crystal & space group & system & functional & remark & result \\
\hline
Na₅In₅Cl₁₂F₈ & P2₁/m & - & ML-r2SCAN+rVV10 & - & effective mass of a hole (m*h) 4.1 m₀ \\
β-AlGaO₃/β-AlIn₀.₂₅Ga₀.₇₅O₃ heterojunction, strained to β-Ga₂O₃ (010) & - & - & an ML model of a dielectric-dependent hybrid + SOC & this method failed a lab check & valence band discontinuity ΔEv (positive if higher in β-AlGaO₃) 0.08 eV \\
Ga₂CdWO₆ & P2₁/c & - & ML-DFT-r2SCAN & without LO-TO splitting & highest-frequency Γ mode without LO–TO splitting 800 1/cm \\
ScTiVB3 & Imm2 & - & ML-DFT-r2SCAN & - & bulk elastic modulus 192 GPa \\
film of crystalline Nb₃Zr on a-HfO₂ & - & - & ML-DFT-r2SCAN & a learned potential made the glass & unrelaxed work of adhesion 3.16 J/m^2 \\
β-(Al₀.₇₅In₀.₂₅)₂O₃/β-AlGaO₃ heterojunction, strained to β-In₀.₅Ga₁.₅O₃ (−201) & - & - & an ML model of a dielectric-dependent hybrid + SOC & this method failed a lab check & valence band discontinuity ΔEv (positive if higher in β-Al₁.₅In₀.₅O₃) -0.05 eV \\
glassy InTeSeS (atomic ratio In:Te:Se:S = 45:19:20:16) & - & - & ML-r2SCAN with HSE06's shift & a learned potential made the glass; this method failed a lab check & predicted Tauc bandgap Eg 0.93 eV \\
Hf2Nb6Ru & C2/m & - & ML-DFT-r2SCAN & - & E_form -0.11 eV atom⁻¹ \\
glassy GeAsTeSe (atomic ratio Ge:As:Te:Se = 24:34:37:5) & - & - & ML-r2SCAN+D3 & a learned potential made the glass & formation energy per atom 0.08 eV atom⁻¹ \\
Fe5CoRh2 & I4/mmm & - & ML-DFT-r2SCAN & - & intraband plasma frequency 5.29 eV \\
Li₄Mg₂O & P4/nmm & (113) facet & ML-DFT-r2SCAN & - & electron work function 3.01 eV \\
CaLaAgTe₂Se & Cmcm & - & ML-r2SCAN and r2SCAN+rVV10 & - & static dielectric constant ε0 17.5 \\